# Properties predicted by machine learning for materials that may not exist

crystal & functional & remark & static dielectric constant \\
\hline
Sn–Al–Ga–O glass (20.8 at.% Sn, 7.9 at.% Al, 7.2 at.% Ga and 64.2 at.% O) & ML-r²SCAN & a learned potential made the glass & 13.0 \\
Ta–Ti–Sr–O glass (12.9 at.% Ta, 11.1 at.% Ti, 10.8 at.% Sr and 65.2 at.% O) & ML-r²SCAN & a learned potential made the glass & 18.3 \\
Hf–Ga–Al–O glass (17.5 at.% Hf, 11.7 at.% Ga, 7.3 at.% Al and 63.5 at.% O) & ML-r²SCAN & a learned potential made the glass & 14.5 \\
amorphous Ta57Sn43 oxide & ML-r²SCAN & a learned potential made the glass & 16.3 \\
GeTeSe glass (atomic ratio Ge:Te:Se = 19:66:15) & ML-r²SCAN & a learned potential made the glass & 23.9 \\
Zr–Sr–La–O glass (22.3 at.% Zr, 8.2 at.% Sr, 6.7 at.% La and 62.8 at.% O) & ML-r²SCAN & a learned potential made the glass & 20.9 \\
amorphous Mo71La21Ti8 oxide & ML-r²SCAN & a learned potential made the glass & 14.6 \\
Si–B–O–N glass (26.7 at.% Si, 12 at.% B, 41.1 at.% O and 20.2 at.% N) & ML-r²SCAN & a learned potential made the glass & 4.73 \\
GaSnInSe glass (atomic ratio Ga:Sn:In:Se = 17:14:11:58) & ML-r²SCAN & a learned potential made the glass & 20.8 \\
amorphous Si43Al26Se31 & ML-r²SCAN & a learned potential made the glass & 11.3 \\
Ta–Ge–Ti–O glass (21.2 at.% Ta, 6.9 at.% Ge, 1.8 at.% Ti and 70.2 at.% O) & ML-r²SCAN & a learned potential made the glass & 15.4 \\
YTeS glass (atomic ratio Y:Te:S = 33:34:33) & ML-r²SCAN & a learned potential made the glass & 22.3 \\